ML estimates for possibly hypothetical materials (not first-principles results)

We ran ML-r2SCAN+rVV10 on Hf$_{22.4}$Ba$_{17.6}$O$_{55.2}$N$_{4.8}$ glass (remark: a learned potential made the glass) and found that its formation energy is -3.35 eV/atom.
We ran ML-r2SCAN+rVV10 on orthorhombic Bi$_{5}$Ga$_{4}$I in Immm and found that its formation energy is 0.00 eV per atom.
We ran ML-DFT-r2SCAN on orthorhombic YGeO$_{3}$ in Pnma and found that its mean electron effective mass is 1.13 electron masses.
We ran ML-DFT-r2SCAN on orthorhombic CuAuGe in Cmcm and found that its estimated band gap is 0.00 eV.
When Tl2CrO4 in C2/m is calculated with ML-DFT-r2SCAN, the formation energy is -1.55 eV per atom.
When orthorhombic POBr$_{3}$ in Pnma is calculated with ML-HSEsol, the formation energy is -0.80 eV per atom.
We ran ML-DFT-HSE06 on monoclinic Y$_{5}$Se$_{2}$O$_{12}$ in C2/m and found that its estimated band gap is 0.64 eV.
We ran ML-r2SCAN+rVV10 on the dilute limit of Cu doping in rhombohedral Bi in R$\bar{3}$m and found that its heat of solution from its element is 1.65 eV.
When gallium-germanium-arsenic-selenium glass (10 at.% Ga, 15 at.% Ge, 11 at.% As and 64 at.% Se) is calculated with ML-r2SCAN with HSE06's shift (remark: a learned potential made the glass; this method failed a lab check), the estimated Tauc gap is 1.62 eV.
We ran ML-r2SCAN+rVV10 on a (210)-oriented cubic Ac$_{2}$PrAs$_{3}$Pt$_{3}$ surface in P2$_{1}$3 and found that its surface energy is 1.20 J/m².
When hexagonal SrPoO$_{3}$ in P$\bar{6}$ is calculated with ML-r2SCANh, the estimated band gap is 3.35 eV.
We ran ML-r2SCAN+rVV10 on orthorhombic Mn$_{4}$NiSb$_{8}$Pd$_{3}$ in Pmma and found that its bulk modulus is 83 GPa.